Estimated by a model fitted to DFT

Task: estimate the estimated HSE06 result for Ca on Ga's site next to interstitial Co in wurtzite GaN in P63mc.
Answer: binding energy (positive if they attract) (Ca_Ga(0) + Co_i(+2) → Ca_Ga–Co_i(+2)) 1.42 eV

Task: estimate the estimated HSE06 result for Ge on Al's site next to interstitial Be in zinc-blende AlAs in F-43m.
Answer: binding energy of the neutral pair 0.27 eV

Task: estimate the ML-predicted DFT-r2SCAN result for vanadium migration by the interstitial mechanism in HfO2 in Pca21 (polar orthorhombic, charge 0).
Answer: migration barrier 2.26 eV

Q: What does estimated HSE06 give for N on As's site next to Te on As's site in CuAu-type InGaAs2 (an ordered alloy)?
A: The binding energy (positive if they attract) (Fermi level at the valence band's top) is 0.1 eV.

Q: What does estimated HSE06 give for interstitial Li next to interstitial O in 4H-SiC?
A: The binding energy (positive if they attract) (between neutral defects) is 1.06 eV.

Task: estimate the surrogate HSE06 result for Mn replacing a Zr atom paired with substitutional P on the Zr sublattice in m-ZrO2.
Answer: binding energy of the +2 complex 0.34 eV

Task: estimate the surrogate HSE06 result for a complex of a C_Al substitution and a Fe_Al substitution in α-Al2O3.
Answer: binding energy for C_Al(+1) + Fe_Al(+1) → C_Al–Fe_Al(+2) 0.58 eV

Task: estimate the surrogate HSE06 result for interstitial Cu and an interstitial F atom side by side in low quartz (SiO2) (remark: shallow levels aren't counted).
Answer: transition level below conduction band (0/-2) 1.04 eV